Surrogate-model predictions for materials that may not exist.

crystal & space group & theory & result \\
\hline
orthorhombic Zr6Ta9Ga12Ni & Imm2 & ML-r2SCAN & unscreened plasma frequency 2.14 eV \\
tetragonal Ni4PtCu4 & I4/mmm & ML-r2SCAN & unscreened plasma frequency ω_p from the r²SCAN functional 5.07 eV \\
orthorhombic CaRh5Sb2 & Immm & ML-r2SCAN & unscreened plasma frequency 3.49 eV \\
orthorhombic TiNiAu & Cmcm & ML-r2SCAN & unscreened plasma frequency 3.85 eV \\
tetragonal PaCr2Ni10Ag4Pd & P4/mmm & ML-r2SCAN & unscreened plasma frequency 2.76 eV \\
orthorhombic CuBi2SnSe5 & Cmc21 & ML-r²SCAN+rVV10 & unscreened plasma frequency 1.86 eV \\
BaSrAuZn & F-43m & ML-r2SCAN & unscreened plasma frequency 4.64 eV \\
orthorhombic V4AuGa & Cmmm & ML-r2SCAN & unscreened plasma frequency 2.99 eV \\
cubic EuCrAmSnO6 & F-43m & ML-r²SCAN+U & unscreened plasma frequency 0.66 eV \\
orthorhombic Sr6Mg3Al2AuN3 & Imm2 & ML-r2SCAN & unscreened plasma frequency 2.61 eV \\
orthorhombic Bi2GaGe4 & Amm2 & ML-r2SCAN & unscreened plasma frequency 4.06 eV \\
LaGa2 & P42/nmc & ML-r2SCAN & unscreened plasma frequency 3.45 eV \\
tetragonal Ta7Nb2Ga8Fe18Pt & I4mm & ML-r2SCAN & unscreened plasma frequency 1.98 eV \\
monoclinic Sr8Zn2Ga & C2/m & ML-r2SCAN & unscreened plasma frequency 1.72 eV \\
orthorhombic Sr2MgAl2Zn4Ag3 & Imm2 & ML-r2SCAN & unscreened plasma frequency 5.32 eV \\
tetragonal ZnGa3As4 & I-42m & ML-r²SCAN+rVV10 & unscreened plasma frequency 3.62 eV \\
tetragonal Ba2LaZn & P4mm & ML-r2SCAN & unscreened plasma frequency 2.11 eV \\
monoclinic Y3Co3Pt2Rh8 & C2 & ML-r2SCAN & unscreened plasma frequency 3.00 eV \\
cubic Cu12FeAl3S16 & I-43m & ML-r2SCAN & unscreened plasma frequency 1.88 eV \\
cubic Fe3Ag13 & Im-3m & ML-r²SCAN, from the Fermi surface & direction-averaged plasma frequency 5.35 eV \\
orthorhombic Ta3ZnRu2 & Imm2 & ML-r2SCAN & unscreened plasma frequency 3.74 eV \\
trigonal Nb6NiPd & P3 & ML-r2SCAN & unscreened plasma frequency ω_p from the r²SCAN functional 2.85 eV \\
tetragonal Rh3Cu2Al4 & I4/mmm & ML-r2SCAN & unscreened plasma frequency 4.82 eV \\
rhombohedral Ba2Al2VPt4 & R-3m & ML-r2SCAN & unscreened plasma frequency ω_p from the r²SCAN functional 2.58 eV \\